Estimates, from a fitted model

# ML-estimated bulk modulus B [GPa]; ML-estimated thermal conductivity [W/(m K)]; ML-estimated heat of formation [eV atom⁻¹]; ML-estimated Debye temperature Θ_D [K]
As<sub>2</sub>GdH<sub>2</sub>LiO<sub>6</sub>: 52 1.40 -2.0 330
MnZn<sub>2</sub>: 86 24.5 -0.09 340
BiPdTi: 101 2.75 -0.42 210
LiCdNi2F7: 85 2.50 -2.4 400
NbS<sub>4</sub>Sc: 49.6 3.11 -1.5 310
F<sub>6</sub>Na<sub>3</sub>Sm: 45.3 2.07 -3.6 360
Mg<sub>0.975</sub>Al<sub>0.102</sub>Si<sub>0.8298</sub>Ge<sub>0.0922</sub>O<sub>2.974</sub>: 154 4.55 -3.2 770
CRu<sub>3</sub>: 309 20.4 0.07 450
Ag<sub>6</sub>F<sub>20</sub>K<sub>2</sub>Pr<sub>2</sub>Zn<sub>3</sub>: 66 0.76 -2.5 270
CoEuS<sub>3</sub>: 71 2.44 -1.3 300
C<sub>4</sub>N<sub>7</sub>SrYb (P6<sub>3</sub>mc): 65 4.45 -0.59 370
P<sub>2</sub>Co<sub>0.75</sub>Ni<sub>0.25</sub>: 169 13.2 -0.48 630
LaGa<sub>7.8</sub>Be<sub>5.2</sub>: 95 24.2 -0.21 450
Ti0.76Nb0.24C: 258 38.8 -0.9 870
Rb0.96Li0.04TlO2: 80 2.00 -1.2 240
GaGe<sub>2</sub>LiO<sub>6</sub>: 112 5.7 -2.1 510